crystal  theory  remark  predicted Tauc band gap [eV]
glassy Ga0.09Ge0.27Te0.64  ML-r2SCAN with HSE06's shift  a learned potential made the glass; this method failed a lab check  0.5
amorphous Sb76La15B9 oxide  ML-r2SCAN with HSE06's shift  a learned potential made the glass; this method failed a lab check  3.4
glassy SiAlOxNy (Si:Al = 89:11, O:N = 67:33)  ML-r2SCAN with HSE06's shift  a learned potential made the glass; this method failed a lab check  5.5
glassy Ti0.76Nb0.24O2.12  ML-r2SCAN with HSE06's shift  a learned potential made the glass; this method failed a lab check  4.0
glassy As0.13Sb0.37Se0.5  ML-r2SCAN with HSE06's shift  a learned potential made the glass; this method failed a lab check  1.1
glassy Ti0.49Zr0.41Si0.1O2  ML-r2SCAN with HSE06's shift  a learned potential made the glass; this method failed a lab check  4.3
glassy Ta0.78La0.15Si0.07O2.315  ML-r2SCAN with HSE06's shift  a learned potential made the glass; this method failed a lab check  4.8
glassy Y0.51B0.18K0.16Zn0.15O1.265  ML-r2SCAN with HSE06's shift  a learned potential made the glass; this method failed a lab check  4.8
glassy Hf0.54Zr0.38Si0.08O2  ML-r2SCAN with HSE06's shift  a learned potential made the glass; this method failed a lab check  5.3
glassy Hf0.18Si0.46Sb0.05Te0.31  ML-r2SCAN with HSE06's shift  a learned potential made the glass; this method failed a lab check  1.2
amorphous W63Sb37 oxide  ML-r2SCAN with HSE06's shift  a learned potential made the glass; this method failed a lab check  3.9
glassy Ge0.75Ti0.2Nb0.05O2.025  ML-r2SCAN with HSE06's shift  a learned potential made the glass; this method failed a lab check  4.8
glassy Ta0.43Zr0.37Hf0.2O2.215  ML-r2SCAN with HSE06's shift  a learned potential made the glass; this method failed a lab check  4.8
glassy Al0.7Si0.28B0.02O1.64  ML-r2SCAN with HSE06's shift  a learned potential made the glass; this method failed a lab check  6.0
glassy AlSiHfOxNy (Al:Si:Hf = 39:37:24, O:N = 50:50)  ML-r2SCAN with HSE06's shift  a learned potential made the glass; this method failed a lab check  4.1
glassy Al0.38Ti0.36La0.17Si0.09O1.725  ML-r2SCAN with HSE06's shift  a learned potential made the glass; this method failed a lab check  4.4
glassy Ge0.38Ti0.31Si0.18La0.13O1.935  ML-r2SCAN with HSE06's shift  a learned potential made the glass; this method failed a lab check  4.6
glassy In0.13Se0.52S0.35  ML-r2SCAN with HSE06's shift  a learned potential made the glass; this method failed a lab check  1.5
glassy Zr0.78W0.22O2.22  ML-r2SCAN with HSE06's shift  a learned potential made the glass; this method failed a lab check  4.2
glassy ZrCaOxNy (Zr:Ca = 94:6, O:N = 50:50)  ML-r2SCAN with HSE06's shift  a learned potential made the glass; this method failed a lab check  3.0
amorphous Al68W24Ta8 oxide  ML-r2SCAN with HSE06's shift  a learned potential made the glass; this method failed a lab check  4.3
amorphous Ta45Zr37Hf18 oxide  ML-r2SCAN with HSE06's shift  a learned potential made the glass; this method failed a lab check  4.8
glassy Mg0.63Zn0.2Si0.17O1.17  ML-r2SCAN with HSE06's shift  a learned potential made the glass; this method failed a lab check  4.0
glassy Pb0.49Bi0.4P0.11O1.365  ML-r2SCAN with HSE06's shift  a learned potential made the glass; this method failed a lab check  3.1